{"compound": "non-crystalline B0.67Al0.25Ba0.08O1.46", "method": "ML-DFT-r2SCAN", "remark": "a learned potential made the glass", "DC dielectric constant": 5.5}
{"compound": "non-crystalline Y0.64Zr0.23Hf0.07Ta0.06O1.71", "method": "ML-DFT-r2SCAN", "remark": "a learned potential made the glass", "DC dielectric constant": 20}
{"compound": "amorphous W44Al43Hf13 oxide", "method": "ML-DFT-r2SCAN", "remark": "a learned potential made the glass", "DC dielectric constant": 9}
{"compound": "non-crystalline Hf0.74Mg0.15Ta0.11O1.905", "method": "ML-DFT-r2SCAN", "remark": "a learned potential made the glass", "DC dielectric constant": 19}
{"compound": "non-crystalline Ga0.54Sn0.3Hf0.16O1.73", "method": "ML-DFT-r2SCAN", "remark": "a learned potential made the glass", "DC dielectric constant": 14}
{"compound": "amorphous Cr63Zr37 oxide", "method": "ML-DFT-r2SCAN", "remark": "a learned potential made the glass", "DC dielectric constant": 14}
{"compound": "amorphous Ge69Hf31 oxide", "method": "ML-DFT-r2SCAN", "remark": "a learned potential made the glass", "DC dielectric constant": 9}
{"compound": "non-crystalline Si0.69La0.23B0.08O1.845", "method": "ML-DFT-r2SCAN", "remark": "a learned potential made the glass", "DC dielectric constant": 8}